Machine-learning estimates, not calculations

compound & space group & case & theory & remark & result \\
\hline
SiC & F-43m & Ti_Si with a neighbouring V_Si, q = +1, 3C & estimated HSE06 & - & migration barrier 6.32 eV \\
monoclinic HfO2 & - & V_Hf defect next to the Hf vacancy & ML-estimated HSE06 & - & binding energy (positive if they attract) (v_Hf(-4) + v_Hf(-4) → v_Hf–v_Hf(-8)) -1.76 eV \\
theta-Al2O3 & C2/m & C on O's site next to interstitial vanadium (V, which isn't a vacancy) & ML-hybrid DFT (HSE06) & shallow levels aren't counted & E_CBM - E(0/-1) 1.47 eV \\
wurtzite GaN & P63mc & Y at a Ga site beside P replacing a N atom & ML-estimated HSE06 & - & stabilization energy of the pair in P_N(0) + Y_Ga(0) → P_N–Y_Ga(0) -0.44 eV \\
Si & - & +1 state of Cu_Si bound to a nearest-neighbour Si vacancy, diamond-cubic & ML-estimated r2SCAN & - & activation energy for migration 1.08 eV \\